Rough figures, taken from calculations and perturbed at random.

Method: approximate HSE06; property: pairing energy for neutral defects (positive means attraction); structure: Fe incorporated on the Ga sublattice next to a H interstitial in beta-gallia (C2/m); value: about 0.47 eV.
Approximate r2SCAN pairing energy for Al_Si⁰ + F_O¹⁺ → (Al_Si–F_O)¹⁺ (positive means attraction) for Al incorporated on the Si sublattice next to F incorporated on the O sublattice in alpha-quartz silicon dioxide: 1.2 eV.
Note that the approximate r²SCAN with HSE06 band edges ΦBp for Nb3In on GaAs(110) (remark: this method failed its lab check) is 0.85 eV.
With approximate HSE06, the pairing energy for n-type limit, EF = Ec (positive means attraction) for Al incorporated on the Si sublattice next to Be incorporated on the Si sublattice in 4H-carborundum is -1.27 eV.
Using approximate HSE06, we find that the highest transition-state energy among solute hops for Ga migration by the vacancy mechanism in In2O3 (Ia-3, bixbyite, on In's site, paired with a vacancy of In, charge -3) is 1.5 eV.
Result for Zn incorporated on the Al sublattice next to a H interstitial in α-aluminium oxide, approximate HSE06 level, pairing energy for neutral defects (positive means attraction): 5.9 eV.
